This document contains no calculations or measurements, only machine-learned estimates of what each named method would give. Some random noise has been added.

As for germanium containing one Ti atom in an interstitial position attached to the C4V complex, the attachment energy (one extra neutral interstitial joining a neutral cluster, positive if bound) with surrogate HSE06 comes out at 5.16 eV.
Going by surrogate HSE06, the stepwise interstitial binding energy for interstitial O attached to the dopant-decorated vacancy C2V in silicon (remark: all defects neutral) should be 2.9 eV.
With the surrogate HSE06 functional, the binding energy (drop in energy from two distant neutral defects to one neutral pair) for the nearest-neighbour configuration of one Ga atom in place of a host Ge atom and the Ba-on-Ge substitution in SiGe (F-43m) works out to about 0.4 eV.
Here the interstitial trapping energy for an interstitial Nb atom attached to the NV complex in germanium (remark: all defects neutral) is given by surrogate HSE06 as 5.0 eV.
The defect-pair binding energy (all species neutral, positive for attraction) obtained with surrogate HSE06 for interstitial Ag and substitutional Mo on the Si site in adjacent positions in the Si (Fd-3m) lattice is 3.1 eV.
For a system consisting of the Sb_Si substitutional defect as a nearest neighbour of a single Bi atom replacing Si in SiGe, the surrogate HSE06 neutral binding energy (referenced to the two isolated neutral defects, positive if pairing is favoured) is 0.15 eV.
The surrogate HSE06 data give the association energy (energy released on pairing, with all species neutral) for Al substituting for Ge next to one Be atom in place of a host Si atom in SiGe, ordered as zinc blende (the real alloy is random) as -0.2 eV.
For the binding energy of the added interstitial for the vacancy-dopant cluster Si2V in germanium with one Ru atom in an interstitial position attached (remark: all defects neutral), the surrogate HSE06 value is about 4.8 eV.
The short answer is that the surrogate HSE06 stepwise interstitial binding energy for an extra H atom between lattice sites trapped by the vacancy-centred Al4V cluster in Si (Fd-3m) (remark: all defects neutral) is about 1.5 eV.
In surrogate HSE06, the neutral-interstitial binding energy associated with an interstitial Ni atom trapped by a vacancy whose nearest neighbours include four Se in Si (Fd-3m) is 0.5 eV.
The interstitial trapping energy obtained with surrogate HSE06 for the ZnV cluster in silicon with the C interstitial attached (remark: all defects neutral) is 5.6 eV.
Turning to the 1NN complex of substitutional Au on the Si site with an extra O atom between lattice sites in Si (Fd-3m) (remark: all defects neutral), the surrogate HSE06 pair binding energy amounts to 0.6 eV.
